Surrogate-model predictions

## crystalline InGaZnO4, with Ga and Zn ordered in rows, substitutional Zr on the In site directly beside the Y_In substitutional defect
ML-HSE06 results
binding energy (positive if they attract) (Fermi level at mid-gap): 0.14 eV

## rutile TiO2, vacant oxygen site paired with an extra, interstitial iron atom
estimated HSE06 results
stabilization energy of the pair in v_O(0) + Fe_i(0) → v_O–Fe_i(0): 0.47 eV

## zinc-blende GaP (space group F-43m), nearest-neighbor pair of substitutional Na on the Ga sublattice and K replacing a Ga atom
surrogate HSE06 results
remark: shallow levels aren't counted
(-3/-4) level measured from the valence band maximum: 1.72 eV

## sphalerite-type CdTe, C_Te substitutional defect directly beside Fe on the Cd sublattice
estimated HSE06 results
remark: shallow levels aren't counted
energy of the +1/0 transition above the valence band top: 0.09 eV

## β-Ga2O3, He_int carrying total charge 0
estimated r2SCAN results
migration enthalpy: 0.54 eV

## bulk 2H-MoS2, Cl atom occupying a S site paired with a Ga atom occupying a Mo site
surrogate HSE06 results
pair binding energy at total charge -1: 1.53 eV

## Si-I, one Cu atom in an interstitial position directly beside the Na_i defect
ML-predicted HSE06 results
pair binding energy for a Fermi level at the conduction band's bottom: 0.37 eV

## monoclinic ZrO2 (space group P21/c), Ta occupying one Zr site and substitutional Ta on the Zr site side by side
ML-predicted HSE06 results
neutral-state association energy: 0.16 eV